tetragonal SrFeO4 (strontium ferrate(VI)) (I4_1/a, tetragonal), Sr–Fe antisite pair, charge: 0 | ML-r²SCAN | energy required to interchange two atoms on nearby lattice sites: 5.35 eV
tetragonal VS(PS4) (P4/n, tetragonal) | ML-r2SCAN+rVV10 (remark: without LO-TO splitting) | top zone-centre optical mode: 640 cm^-1
triclinic Ca3Al2CdSn3Cl18 (P-1, triclinic) | ML-r2SCAN+rVV10 | mh*: 5.2 m₀
triclinic As4GeTe6S (P-1, triclinic) | ML-r2SCAN+rVV10 | electron effective mass: 0.38 m₀
monoclinic Y3ONS2 (C2/m, monoclinic), point defect N_{S}, at the allowed chemical potentials that minimize its formation energy | ML-r2SCAN with HSE06 band edges (remark: further charges may be stable) | defect formation energy at mid-gap: 1.71 eV
orthorhombic Bi2S3 (bismuth(III) sulfide) (Pccn, orthorhombic), point defect S_{i}, at the allowed chemical potentials that minimize its formation energy | ML-r2SCAN with HSE06 band edges (remark: further charges may be stable) | defect formation energy at mid-gap: 0.89 eV
monoclinic Rb3U2O6(AsO4) (C2/c, monoclinic) | ML-r²SCAN | formation enthalpy: -2.65 eV per atom
V2Au3N (P-3m1), (0001) surface | ML-r²SCAN | work function: 4.98 eV
stack of two LiOH monolayers | ML-r2SCAN+rVV10 (remark: this method failed a lab check) | W_sep: 0.307 J m-2
Ag(111) bonded to YTaO4(010) (M′-fergusonite type) | ML-r2SCAN+rVV10 (remark: this method failed a lab check) | ideal work of separation: 0.52 J m-2
hexagonal BaSrNbAlO6 (P6_3/mmc, hexagonal) | ML-r²SCAN | αV/3 at 300 K: 9.8 ppm/°C
YFeCuIn (F-43m) | ML-r²SCAN | bare plasma frequency ωpl: 3.45 eV
tetragonal AgCu2PSe4 (I-42m, tetragonal), point defect As_{Se} | ML-HSE06 (remark: further charges may be stable) | (0/-1) acceptor level above the valence band: 0.59 eV
ZrSi/H-terminated diamond(001) contact | ML-r²SCAN | interfacial energy γ: 2.14 J m-2
As94N6 glass (at.%, mass density 2.285 g cm⁻³) | ML-r2SCAN+rVV10 (remark: a learned potential made the glass) | energy of formation: 0.25 eV per atom
monoclinic CoPdAs4 (P2_1/c, monoclinic), (10-1) facet | ML-r²SCAN | specific surface energy: 0.96 J m-2
Al (aluminum), Ti at infinite dilution | ML-r²SCAN | impurity solution energy relative to its pure element: -1.15 eV
Ge13As43Sb16Te28 glass (at.%) | ML-r2SCAN+rVV10 (remark: a learned potential made the glass) | density: 5.41 g/cm^3
rhombohedral FrBe2GaF8 (R-3m, rhombohedral) | ML-r²SCAN | estimated VBM–CBM gap: 7.31 eV
hexagonal AcSn3 (P6_3/mmc, hexagonal) | ML-r²SCAN | bare plasma frequency ωpl: 5.42 eV
interface of BiGaO3 with AgTaO3, (001) orientation, at the in-plane lattice constant of Sr0.5Pb0.5ZrO3 | an ML model of a dielectric-dependent hybrid + spin-orbit coupling (remark: this method failed a lab check) | conduction band offset (second layer relative to the first layer): 0.21 eV
tetragonal Ca3Mn2Ag (P4/mmm, tetragonal) | ML-r²SCAN | bulk modulus K: 33.4 GPa
interface of GaP1−xSbx (x = 0.375) with In0.0625Al0.4375Ga0.5As0.8125P0.1875, (001) orientation, at the in-plane lattice constant of GaAs | ML-HSE06 + spin-orbit coupling (remark: this method failed a lab check) | valence band offset (first layer relative to the second layer): 0.59 eV
interface of AlxGa1−xN (x = 0.8125) with MgxZn1−xO (x = 0.375), (0001) orientation, at the in-plane lattice constant of ZnO | ML-HSE06 + spin-orbit coupling (remark: this method failed a lab check) | conduction band offset (second layer relative to the first layer): -0.81 eV